Estimated by a model fitted to DFT

With estimated r²SCAN+rVV10, we obtain for an orthorhombic RuP2 (010)/cubic Si (111) junction a W_sep of 2.4 J m-2.
With estimated r²SCAN+rVV10, we obtain for Sr (001) on a SrO (110) (rock salt structure) substrate (remark: this method failed a lab check: a work of adhesion's change between two substrates) a W_sep of 1.1 J m-2.
With estimated r²SCAN+rVV10, we obtain for an orthorhombic FeAl6 (001)/triclinic Te3SeO8 (001) junction (remark: this method failed a lab check: work of separation) a W_sep of 1.2 J m-2.
With estimated r²SCAN+rVV10, we obtain for a cubic ZrB12 (111)/hexagonal WB2 (0001) junction a W_sep of 8.4 J m-2.
Calculations on a cubic Cu (100)/cubic HoTl (111) junction with estimated r²SCAN+rVV10 yield a W_sep of 2.4 J m-2.
Calculations on a tetragonal CuAu (110)/cubic Ge (100) junction with estimated r²SCAN+rVV10 (remark: this method failed a lab check: work of separation) yield a W_sep of 2.5 J m-2.
Calculations on Bi (0001) on a Ti-terminated Ti3SiC2 (0001) (312 MAX structure) substrate with estimated r²SCAN+rVV10 (remark: this method has passed no lab check, and failed one on pairs that react) yield a W_sep of 2.2 J m-2.
With estimated r²SCAN+rVV10, we obtain for a tetragonal Ta2B (101)/cubic RbCl (100) junction (remark: this method failed a lab check: work of separation) a W_sep of 0.7 J m-2.
Calculations on a rhombohedral Ti8C5 (01-15)/cubic Na (111) junction with estimated r²SCAN+rVV10 yield a W_sep of 1.1 J m-2.
Calculations on a cubic YRh2 (110)/cubic InP (110) junction with estimated r²SCAN+rVV10 (remark: this method failed a lab check: work of separation) yield a W_sep of 2.7 J m-2.
Calculations on a cubic Co2FeAl (100)/tetragonal Hf3Te2 (001) junction with estimated r²SCAN+rVV10 yield a W_sep of 1.3 J m-2.
With estimated r²SCAN+rVV10, we obtain for P6/mmm CoSn(10-10) on P-3m1 PtS2(0001) (remark: this method failed a lab check: work of separation) a W_sep of 1.3 J m-2.
Calculations on P63/mmc Ti2AlC(0001) on Pm-3m NiAl(110) with estimated r²SCAN+rVV10 yield a W_sep of 4.2 J m-2.
With estimated r²SCAN+rVV10, we obtain for a cubic Pd3Sn (110)/hexagonal Hf5Si3 (10-10) junction a W_sep of 4.5 J m-2.
With estimated r²SCAN+rVV10, we obtain for a cubic YB12 (110)/tetragonal ZrSiSe (001) junction a W_sep of 0.9 J m-2.
Calculations on R-3c Ni3C(10-14) on Pm-3m HoRh(100) with estimated r²SCAN+rVV10 yield a W_sep of 4.2 J m-2.
With estimated r²SCAN+rVV10, we obtain for a cubic K2Te (110)/rhombohedral Sr2NBr (10-14) junction a W_sep of 0.4 J m-2.
Calculations on a cubic YNi2 (100)/orthorhombic Ta5B6 (010) junction with estimated r²SCAN+rVV10 yield a W_sep of 4.9 J m-2.
With estimated r²SCAN+rVV10, we obtain for an orthorhombic Sr3SiO (010)/tetragonal BaS3 (001) junction a W_sep of 1.7 J m-2.
Calculations on Na (110) on a SrVO3 (110) (cubic perovskite structure) substrate with estimated r²SCAN+rVV10 (remark: this method has passed no lab check, and failed one on pairs that react) yield a W_sep of 0.9 J m-2.
With estimated r²SCAN+rVV10, we obtain for a tetragonal Cr5B3 (001)/orthorhombic GeSe (001) junction (remark: this method failed a lab check: work of separation) a W_sep of 3.6 J m-2.
Calculations on a cubic HfIr3 (100)/cubic TiN (100) junction with estimated r²SCAN+rVV10 yield a W_sep of 3.2 J m-2.
With estimated r²SCAN+rVV10, we obtain for Pm-3m TiIr3(110) on Fm-3m LaMg3(100) a W_sep of 4.2 J m-2.
Calculations on a cubic CrN (100)/trigonal BaZnO2 (01-12) junction with estimated r²SCAN+rVV10 yield a W_sep of 1.4 J m-2.
With estimated r²SCAN+rVV10, we obtain for C2/m Pt3Si(10-1) on Fm-3m Xe(111) (remark: this method failed a lab check: work of separation) a W_sep of 0.3 J m-2.
With estimated r²SCAN+rVV10, we obtain for a cubic TmIn3 (110)/cubic K2SiF6 (110) junction (remark: this method failed a lab check: work of separation) a W_sep of 0.5 J m-2.
Calculations on an orthorhombic Cu3PSe4 (010)/trigonal SrMg2As2 (0001) junction with estimated r²SCAN+rVV10 yield a W_sep of 0.6 J m-2.
With estimated r²SCAN+rVV10, we obtain for a tetragonal Ta2Si (101)/orthorhombic AgCu2PS4 (010) junction (remark: this method failed a lab check: work of separation) a W_sep of 2.5 J m-2.
Calculations on a cubic HfMo2 (111)/cubic NdCd (110) junction with estimated r²SCAN+rVV10 yield a W_sep of 3.2 J m-2.
Calculations on a rhombohedral BaTiF6 (10-10)/rhombohedral KPrO2 (10-14) junction with estimated r²SCAN+rVV10 yield a W_sep of 0.6 J m-2.
With estimated r²SCAN+rVV10, we obtain for a tetragonal Sr4As2O (001)/cubic MgO (100) junction a W_sep of 0.5 J m-2.
With estimated r²SCAN+rVV10, we obtain for a tetragonal TiAl (110)/orthorhombic FeP2 (101) junction (remark: this method failed a lab check: work of separation) a W_sep of 4 J m-2.